According to ML-r2SCAN, magnesium ruthenium platinum germanide (Mg3Ru2PtGe3) in P-62m has a λ × ρ_0 of 19 ×10⁻¹⁶ Ω m². At the ML-r2SCAN level, La4Ru2In5 in P2/m shows a λ × ρ_0 of 21 ×10⁻¹⁶ Ω m². According to ML-r2SCAN, SrOAl9 in P63/mmc has a λ × ρ_0 of 14 ×10⁻¹⁶ Ω m². According to ML-r2SCAN, Mg2BeBPt6 in C2/m has a λ × ρ_0 of 16 ×10⁻¹⁶ Ω m².